Estimated by a model fitted to DFT

Within ML-predicted r2SCAN+rVV10, a film of cubic LuPd (100) on hexagonal V₂AlC (0001) is found to have a work of separation of 3.69 J/m². a film of tetragonal CoPt (001) on α-CaF₂ (111) was studied in ML-predicted r2SCAN+rVV10 (remark: this method failed a lab check: work of separation), where its work of separation equals 0.58 J/m². a film of orthorhombic NiGe (001) on monoclinic NbTe₂ (101̄) was studied in ML-predicted r2SCAN+rVV10, where its work of separation equals 0.69 J/m². P42/n Hf3Ge(100) on P63/mmc AlTi4N3(0001) was studied in ML-predicted r2SCAN+rVV10, where its work of separation equals 3.75 J/m². Within ML-predicted r2SCAN+rVV10, a film of α-CaF₂ (110) on orthorhombic Sr₂PdO₃ (001) is found to have a work of separation of 1.36 J/m². Within ML-predicted r2SCAN+rVV10, Fm-3m Ag(110) on P63mc CdSe(0001)A (remark: this method failed a lab check: work of separation) is found to have a work of separation of 0.96 J/m². a film of orthorhombic PtSi (011) on WC-type ZrTe (101̄1) was studied in ML-predicted r2SCAN+rVV10, where its work of separation equals 2.47 J/m². Within ML-predicted r2SCAN+rVV10, a film of hexagonal BN (0001) on cubic antiperovskite Na₃OCl (110) is found to have a work of separation of 0.23 J/m². a film of hexagonal Co (101̄0) on full-Heusler Co₂FeAl (110) was studied in ML-predicted r2SCAN+rVV10, where its work of separation equals 4.52 J/m². Fd-3m YRh2(110) on R-3 Mo3Te4(01-12) was studied in ML-predicted r2SCAN+rVV10, where its work of separation equals 1.92 J/m². P63mc ZnO(10-10) on C2/c LiTa3O8(010) was studied in ML-predicted r2SCAN+rVV10, where its work of separation equals 1.92 J/m². a film of hexagonal La (0001) on orthorhombic PdSi (011) was studied in ML-predicted r2SCAN+rVV10, where its work of separation equals 2.91 J/m². Within ML-predicted r2SCAN+rVV10, P63/mmc NiSb(10-11) on Pnnm NiSb2(101) is found to have a work of separation of 1.87 J/m². Within ML-predicted r2SCAN+rVV10, a film of cubic V₃Sb (110) on hexagonal NiSb (0001) is found to have a work of separation of 4.73 J/m². the Sc (0001)–Ta₂O₅ (110) (B-type pentoxide type) interface was studied in ML-predicted r2SCAN+rVV10 (remark: this method failed a lab check: a work of adhesion's change between two substrates), where its work of separation equals 2.75 J/m². Within ML-predicted r2SCAN+rVV10, a film of B1 HoN (100) on normal spinel MgIn₂S₄ (100) is found to have a work of separation of 0.7 J/m². a film of rhombohedral RbLaS₂ (0001) on hexagonal InN (0001)A was studied in ML-predicted r2SCAN+rVV10, where its work of separation equals 0.28 J/m². Pm-3m RuAl(100) on Fm-3m Pb(111) was studied in ML-predicted r2SCAN+rVV10, where its work of separation equals 3.25 J/m². a film of tetragonal BaTe₂ (100) on orthorhombic Sr₃P₄ (010) was studied in ML-predicted r2SCAN+rVV10, where its work of separation equals 0.75 J/m². Within ML-predicted r2SCAN+rVV10, a film of full-Heusler Co₂FeAl (100) on hexagonal WSe₂ (0001) (remark: this method failed a lab check: work of separation) is found to have a work of separation of 1.58 J/m². the RuAl (110)–ThO₂ (111) (fluorite type) interface was studied in ML-predicted r2SCAN+rVV10 (remark: this method failed a lab check: a work of adhesion's change between two substrates), where its work of separation equals 1.27 J/m². the CoAl (110)–CaSnO₃ (001) (orthorhombic perovskite type) interface was studied in ML-predicted r2SCAN+rVV10 (remark: this method failed a lab check: a work of adhesion's change between two substrates), where its work of separation equals 2.38 J/m². Within ML-predicted r2SCAN+rVV10, a film of cubic LiZn (100) on cubic C (111) (remark: this method failed a lab check: work of separation) is found to have a work of separation of 3.38 J/m². a film of tetragonal Fe₂B (001) on TiSi₂ (021) [Cmcm] was studied in ML-predicted r2SCAN+rVV10, where its work of separation equals 3.95 J/m².